These calculated values have been blurred a little, so none is exact.

In this work, the p-type Schottky barrier for a HfTe2 contact to HfS2 monolayer (remark: this method failed a lab check: a barrier's change between two contacts, against spectra) at the approximate r²SCAN+rVV10 with HSE06 band edges level is 2.10 eV.
Our approximate DFT (r2SCAN) estimate of the diffusion activation energy for Va_Nb-mediated Zn_Nb diffusion in bcc Nb is about 3.06 eV.
The approximate DFT (r2SCAN) value of the upper limit on E_mig for 3D diffusion for Pd_i diffusion in monoclinic HfO2 (q = +2) is about 4.06 eV.
The table lists the approximate hybrid DFT (HSE06) E_bind for neutral pair from neutral constituents (isolated defects minus complex) for a Mg–Mg defect pair (Mg_B–Mg_B) in h-BN (P6_3/mmc) (remark: Mg_B–Mg_B can rearrange into a lower defect) as 2.65 eV.
Applied to a Sc–vacancy defect pair (Sc_Hf–Va_O) in HfZrO4 (Pc, ordered alloy), approximate DFT (r2SCAN) gives the E_bind for Sc_Hf (q = -1) + Va_O (q = +1) ⇌ (Sc_Hf-Va_O) (q = 0) (isolated defects minus complex) as about 0.35 eV.
What does approximate DFT (r2SCAN) give for the E_bind for Li_Ga (q = +1) + P_N (q = +1) ⇌ (Li_Ga-P_N) (q = +2) (isolated defects minus complex) of a Li–P defect pair (Li_Ga–P_N) in wurtzite GaN (remark: Li_Ga–P_N(+2) can rearrange into a lower defect; Li_Ga–P_N can rearrange into a lower defect)? 2.34 eV.
For a system consisting of Va_Si-mediated Se_Si diffusion in 4H-SiC (q = +1, unpaired electrons: 1), the approximate DFT (r2SCAN) energy of the highest saddle point for an impurity jump is about 5.89 eV.
Going by approximate DFT (r2SCAN), the E(d = 3.87 Å) − E(nearest pair) for q = 0 (lowest found) for a Mg–vacancy defect pair (Mg_Ti–Va_O) in anatase (TiO2) should be about 0.10 eV.
Result for a Hf–P defect pair (Hf_Si–P_Si) in α-quartz SiO2 (P3_221) (remark: Hf_Si–P_Si(-1) has rearranged away from the named sites; the host may rearrange around Hf_Si–P_Si(-1)), approximate hybrid DFT (HSE06) level, (+/-) level's depth below the conduction band minimum: about 2.56 eV.
The entry for a C–vacancy defect pair (C_O–Va_O) in beta-Ga2O3 (C2/m) records the approximate DFT (r2SCAN) E_bind for C_O (q = 0) + Va_O (q = +2) ⇌ (C_O-Va_O) (q = +2) (isolated defects minus complex) as 0.47 eV.
According to approximate DFT (r2SCAN), the GB segregation energy E_seg per defect for the Si-doped Cu Σ11(113) GB (interstitial site 1) equals about 0.1 eV.
The E_seg (from bulk Ge) obtained with approximate DFT (r2SCAN) for Si0.5Ge0.5 on Ge(001) with a substitutional Tl impurity (Ge or Si site) at the interface (1.55×10¹⁴/cm²) (remark: the alloy is an ordered stand-in) is about 0.10 eV.
